# Values estimated by a neural network for materials that may not exist (not simulated directly)

Calculations on Cd2HgMg4O9Zn2(10-1) surface [No. 14] with ML-DFT-r2SCAN yield an ionization potential of 5.06 eV. With ML-DFT-r2SCAN, we obtain for a-SiO2/a-HfO2 (oxide layer: 50% La + 50% Nb, 10.9×10¹⁴ cations/cm²) (remark: a learned potential made the glass; this method failed a lab check; the HfO2 is largely crystalline) a threshold shift of -0.374 V. With ML-r²SCAN+rVV10, we obtain for BiF3O3Y2 [No. 62] a shear modulus of 56 GPa. Calculations on a Pb substitutional on Tl in CeOS3Tl4 [No. 2] with ML-r²SCAN with HSE06 band edges (remark: further charges may be stable) yield a transition level above valence band (0/-1) of 1.46 eV.